Values estimated by a neural network for real and hypothetical materials

[ML-r2SCAN meta-GGA] Zr₃Al₂B [No. 213]: average linear thermal expansion coefficient at 300 K = 8 ppm/K
[ML-r2SCAN meta-GGA] elemental iron [No. 225], Sn at infinite dilution: ΔH_sol (elemental solute reference) = 0.8 eV
[ML-r2SCAN meta-GGA] Zr3Cu on amorphous ZrO2 with 7 O/nm² between them (remark: a learned potential made the glass): rigid work of separation = 3.5 J/m²
[ML-r2SCAN with HSE06 band edges] MgRh/O-terminated diamond(111) Schottky junction (remark: this method failed a lab check): n-type Schottky barrier height = 4.4 eV
[ML-r2SCAN meta-GGA] cuprous phosphide [No. 223]: incompressibility = 138 GPa
[ML-r2SCAN with HSE06's shift] amorphous Mo56W44 oxide (remark: a learned potential made the glass; this method failed a lab check): estimated band gap energy by the Tauc method = 3.9 eV
[an ML model of a dielectric-dependent hybrid+SOC] Pb₀.₅Ba₀.₅SnO₃/SrSnO₃ heterostructure, strained to Ba₀.₅Pb₀.₅SnO₃ (001) (remark: this method failed a lab check): conduction band offset of SrSnO₃ with respect to Ba₀.₅Pb₀.₅SnO₃ = 0.5 eV
[ML-r2SCAN meta-GGA] VO(PO4) [Pnma], (101) surface, from the bulk band edges: ionization energy = 8.7 eV
[ML-r2SCAN+U+rVV10] NaAgMnBr4 [Imma]: average electron effective mass = 0.3 m₀
[ML-r2SCAN meta-GGA] Y2C on Ge(111): interfacial energy = -1.0 J/m²
[ML-HSE06+SOC] Ga₀.₅In₀.₅As/Ga₀.₂₅In₀.₇₅As heterostructure, strained to InP (110) (remark: this method failed a lab check): valence band offset of In₀.₅Ga₀.₅As with respect to In₀.₇₅Ga₀.₂₅As = -0.1 eV
[ML-DD-RSH-CAM] Ca₄Ta₂O₉ [No. 14], Li on the Ca site (remark: further charges may be stable): ε(-1/0) − Ev = 2.1 eV
[ML-r2SCAN+rVV10] amorphous Ge₄₃Te₃₉Ga₁₈ (remark: a learned potential made the glass): elastic modulus (E) = 41 GPa
[ML-r2SCAN+rVV10] SrHBr [R-3c], (10-14) surface: ionization energy = 5.5 eV
[ML-r2SCAN meta-GGA] DyMoO4Br [C2/m], (001) surface, from the bulk band edges (remark: 4f levels left out): ionization energy = 7.8 eV
[ML-HSE06 hybrid DFT] RuI₂BrF [No. 10]: estimated E_gap = 1.2 eV